* hexagonal Lu₆MoSb₂ (P6̄2m, no. 189): ML-r2SCAN+rVV10 G-modulus 45.2 GPa
* trigonal Ga₂GePb₃O₉ (P3̄m1, no. 164): ML-DFT-r2SCAN G-modulus 87 GPa
* Y2Ir (R-3m): ML-r2SCAN+rVV10 G-modulus 23.9 GPa
* tetragonal Mg₂MnB₆ (I4/mmm, no. 139): ML-DFT-r2SCAN G-modulus 126 GPa
* tetragonal La₄NbVAg₂N₂ (P4/mmm, no. 123): ML-DFT-r2SCAN G-modulus 40.8 GPa
* monoclinic Mg₅TaN₄ (P2/c, no. 13): ML-DFT-r2SCAN G-modulus 52 GPa
* LaPtN (I4/mmm): ML-r2SCAN+rVV10 G-modulus 48.9 GPa
* KCuSe2 (I-42d): ML-r2SCAN+rVV10 G-modulus 10.9 GPa
* monoclinic Sr₃Ag₄Al₂ (C2/m, no. 12): ML-DFT-r2SCAN G-modulus 16.3 GPa
* cubic Ba₃SrTi₁₂P₁₆S₄ (F4̄3m, no. 216): ML-DFT-r2SCAN G-modulus 38.0 GPa
* orthorhombic Sm₁₂Co₈Se₃S₉ (Cmcm, no. 63): ML-DFT-r2SCAN G-modulus 48.5 GPa
* Nb2Se (P63/mmc): ML-r2SCAN+rVV10 G-modulus 72 GPa
* Si9O17Te (P21): ML-DFT-r2SCAN G-modulus 29.8 GPa
* rhombohedral Li₂NiSn₃O₈ (R3̄m, no. 166): ML-r2SCAN+U G-modulus 58 GPa
* VPd14Ga (P4/mmm): ML-DFT-r2SCAN G-modulus 52 GPa
* orthorhombic Mn₃Co₂FeAs₃ (Amm2, no. 38): ML-DFT-r2SCAN G-modulus 59 GPa
* triclinic Sc₅Ga₂Fe (P1, no. 1): ML-DFT-r2SCAN G-modulus 36.6 GPa
* tetragonal Ca₂MoPt₄Ga₃ (P4̄m2, no. 115): ML-DFT-r2SCAN G-modulus 35.3 GPa
* monoclinic In₃Ir₅S₁₂ (C2/c, no. 15): ML-r2SCAN+rVV10 G-modulus 52 GPa
* monoclinic Ra₂BaCaPd₄ (P2₁/m, no. 11): ML-DFT-r2SCAN G-modulus 14.5 GPa
* rhombohedral Hf₂Ta₄Mo₆Si (R3̄m, no. 166): ML-DFT-r2SCAN G-modulus 81 GPa
* cubic Cd₃Pd₄Pt₂Pb₃ (Fm3̄m, no. 225): ML-DFT-r2SCAN G-modulus 19.8 GPa
* orthorhombic CaCu₇Sn₃Sb₂ (Pmm2, no. 25): ML-DFT-r2SCAN G-modulus 31.8 GPa
* orthorhombic ZnGa₂SnN₄ (Cmc2₁, no. 36): ML-DFT-r2SCAN G-modulus 90 GPa
* monoclinic RuOs₂IrB₆ (P2₁/c, no. 14): ML-DFT-r2SCAN G-modulus 167 GPa
* orthorhombic ScMnAs₂ (Cmmm, no. 65): ML-DFT-r2SCAN G-modulus 50 GPa
* tetragonal Ti₄MnRh₃ (P4/mmm, no. 123): ML-DFT-PBEsol G-modulus 62 GPa
* tetragonal LuScIr₂ (P4/mmm, no. 123): ML-DFT-r2SCAN G-modulus 71 GPa
* orthorhombic Ca₂Al (Cmmm, no. 65): ML-DFT-r2SCAN G-modulus 18.5 GPa
* monoclinic Sr₄Ni₃IrPt₃ (C2/m, no. 12): ML-DFT-r2SCAN G-modulus 35.4 GPa
* orthorhombic Pd₃Sn₂P (Cmc2₁, no. 36): ML-DFT-r2SCAN G-modulus 40.3 GPa
* CaYMgMo6N9 (C2/m): ML-DFT-r2SCAN G-modulus 153 GPa